Surrogate-model predictions for real and hypothetical materials (not first-principles results).

We ran ML-r2SCAN meta-GGA on Na₃B₆O₁₀Cl (110) (Pca2₁, orthorhombic) (from the bulk band edges) and found that its ionization potential is 7.42 eV.

When the point defect B_C in Sc₂CF₂ (P3̄m1, trigonal) is calculated with ML-DD-RSH-CAM (remark: further charges may be stable), the transition level above valence band (0/-1) is 1.52 eV.

We ran ML-PBEsol+U on Fe2Cu5NiO7 (P312) (remark: without LO-TO splitting) and found that its highest zone-center phonon is 664 cm-1.

When the (102) surface of Si3O3(PO4)2 (P-1) is calculated with ML-r2SCAN meta-GGA, the ionization potential is 8.06 eV.

When AlEr₃N (210) (Pm3̄m, cubic) is calculated with ML-r2SCAN meta-GGA, the work function is 3.22 eV.

We ran ML-r2SCAN meta-GGA on BeMgI₄ (I4₁/a, tetragonal) and found that its formation energy is -0.89 eV/atom.

We ran ML-HSE06 hybrid DFT on the (110) surface of CaO (C2/c) (from the bulk band edges) and found that its ionization potential is 4.85 eV.

We ran ML-r2SCAN+rVV10 on VAgRb₂Se₄ (111) (Fddd, orthorhombic) and found that its ionization potential is 4.18 eV.